{"formula": "Ni(111) on VB(101) (CrB structure)", "xc": "ML-r2SCAN+rVV10", "interface spacing [Å]": 1.51}
{"formula": "SrGa2P2", "sg": "#10", "xc": "ML-r2SCAN", "refractive index n": 3.24}
{"formula": "AlGe2Se", "sg": "#164", "xc": "ML-r2SCAN+rVV10", "effective hole mass for density of states calculations [m_e]": 0.79}
{"formula": "As4Pd3Pt3O16", "sg": "#164", "xc": "ML-r2SCAN", "effective hole mass for density of states calculations [m_e]": 6.7}
{"formula": "KNaH6PtO6", "sg": "#147", "xc": "ML-r2SCAN+SOC", "α (VB spin splitting) [eV Å]": 0.0000}
{"formula": "a-Ge23Te58Se19", "xc": "ML-r2SCAN+rVV10", "remark": "a learned potential made the glass", "average CN": 2.5}
{"formula": "Fe3SiHg6Ge2Se4S8", "sg": "#4", "xc": "ML-r2SCAN", "maximum local moment m_max [Bohr magnetons]": 3.32}
{"formula": "a-Zr0.52Hf0.26Na0.22O0.998N0.448", "xc": "ML-r2SCAN with HSE06's shift", "remark": "a learned potential made the glass; this method failed a lab check", "n at 633 nm": 2.289}